Estimates for ideal, clean interfaces

At the ML-predicted r²SCAN+rVV10 level, the CaSO4(010)/Y2Ti2O7(100) interface shows a work of separation of 0.96 J/m².
According to ML-predicted r²SCAN+rVV10, the SrGa4(101)/SrS2(112) interface (remark: this method failed a lab check: work of separation) has a work of separation of 1.4 J/m².
At the ML-predicted r²SCAN+rVV10 level, the Li2Se(110)/MgSb2O6(001) interface shows a work of separation of 1.45 J/m².
According to ML-predicted r²SCAN+rVV10, the Ta3B2(100)/AlSb(110) interface (remark: this method failed a lab check: work of separation) has a work of separation of 2.68 J/m².
According to ML-predicted r²SCAN+rVV10, the tetragonal HfO2(100)/LaYO3(001) interface has a work of separation of 2.61 J/m².
According to ML-predicted r²SCAN+rVV10, the Mg(0001)/TlBiS2(0001) interface (remark: this method failed a lab check: work of separation) has a work of separation of 0.27 J/m².
According to ML-predicted r²SCAN+rVV10, Pm-3n Nb3Pt(100) on Cmcm YGe(010) has a work of separation of 3.32 J/m².
According to ML-predicted r²SCAN+rVV10, Pm-3m HoTl(110) on Pmc21 AlGaN2(110) [wurtzite (10-10)] (remark: this method failed a lab check: work of separation) has a work of separation of 2.38 J/m².
According to ML-predicted r²SCAN+rVV10, the NbSi2(10-10)/LaInO3(001) interface (remark: this method failed a lab check: work of separation) has a work of separation of 2.37 J/m².
At the ML-predicted r²SCAN+rVV10 level, the HfH2(101)/TaAs(001) interface shows a work of separation of 3.41 J/m².
According to ML-predicted r²SCAN+rVV10, the CdGeAs2(110)/SrMg2N2(10-11) interface has a work of separation of 0.7 J/m².
According to ML-predicted r²SCAN+rVV10, P63/mmc BaNiO3(10-10) on R-3m MgCN2(11-20) has a work of separation of 0.5 J/m².
According to ML-predicted r²SCAN+rVV10, the CuAu3(110)/NbPd3(001) interface has a work of separation of 3.75 J/m².
At the ML-predicted r²SCAN+rVV10 level, the Ru(0001)/FeSn(0001) interface shows a work of separation of 4.89 J/m².
At the ML-predicted r²SCAN+rVV10 level, the V6Si5(011)/TiRu(110) interface shows a work of separation of 3.99 J/m².
According to ML-predicted r²SCAN+rVV10, the MoSi2(110)/Cr3C2(001) interface has a work of separation of 4.4 J/m².